Machine-learning estimates, not calculations

We ran estimated r²SCAN+rVV10 on a film of TaC(100) on ZnSnSb2(100) (remark: this method failed a lab check: work of separation) and found that its work of separation per unit area is 0.7 J/m².
When a film of Be(10-11) on Ba2NF(0001) is calculated with estimated r²SCAN+rVV10 (remark: this method failed a lab check: work of separation), the work of separation per unit area is 1.1 J/m².
When P63/mcm Y5Ge3(0001) on P63/mmc Ta4AlC3(0001) is calculated with estimated r²SCAN+rVV10, the work of separation per unit area is 3.4 J/m².
We ran estimated r²SCAN+rVV10 on a film of NiSi(001) on MgAl2C2(10-11) (remark: this method failed a lab check: work of separation) and found that its work of separation per unit area is 2.2 J/m².
We ran estimated r²SCAN+rVV10 on a film of BaSnO3(110) on CuAlTe2(001) and found that its work of separation per unit area is 1.5 J/m².
When a film of V2MoO8(010) on RbHoS2(0001) is calculated with estimated r²SCAN+rVV10, the work of separation per unit area is 0.5 J/m².
We ran estimated r²SCAN+rVV10 on Fm-3m Pb(111) on F-43m SiC(100) (remark: this method failed a lab check: work of separation) and found that its work of separation per unit area is 2.7 J/m².
When a film of VRh3(100) on trigonal Si3N4(10-10) is calculated with estimated r²SCAN+rVV10 (remark: this method failed a lab check: work of separation), the work of separation per unit area is 3.6 J/m².